# Output of a DFT surrogate for known or invented materials

- Sc2HfLa2SO7 [P6_3/mmc, no. 194]: ML-r2SCAN minimum lattice thermal conductivity 1.1 W/m-K
- Sc3CS2 [Fddd]: ML-r2SCAN (remark: probably metallic, and in good metals electrons carry most of the heat) minimum lattice thermal conductivity 1.6 W/m-K
- CdBPO5 [P3, no. 143]: ML-r2SCAN minimum lattice thermal conductivity 1.5 W/m-K
- CsH2PO4 [Fdd2, no. 43]: ML-r2SCAN minimum lattice thermal conductivity 0.67 W/m-K
- sodium magnesium silver bromide (NaMg4AgBr10) [P-1, no. 2]: ML-r²SCAN+rVV10 minimum lattice thermal conductivity 0.43 W/m-K
- calcium niobium silicide (Ca2Nb3Si4) [P4_12_12, no. 92]: ML-r2SCAN (remark: probably metallic, and in good metals electrons carry most of the heat) minimum lattice thermal conductivity 1.2 W/m-K
- LaAlV2SiTe7 [C2/m]: ML-r²SCAN+rVV10 minimum lattice thermal conductivity 0.44 W/m-K
- YV3 intermetallic [P6_3/mmc, no. 194]: ML-r2SCAN (remark: probably metallic, and in good metals electrons carry most of the heat) minimum lattice thermal conductivity 0.70 W/m-K
- SrAl2O4 [Pnma]: ML-r²SCAN+U minimum lattice thermal conductivity 2.1 W/m-K
- Be5RbGe3Sb2Te6 [P2/m, no. 10]: ML-r2SCAN minimum lattice thermal conductivity 0.45 W/m-K
- vanadium lanthanum rhodium oxide (VLa2RhO6) [P2_1/c, no. 14]: ML-r2SCAN minimum lattice thermal conductivity 1.3 W/m-K
- Ti7As2S2 [Imm2]: ML-r2SCAN (remark: probably metallic, and in good metals electrons carry most of the heat) minimum lattice thermal conductivity 1.3 W/m-K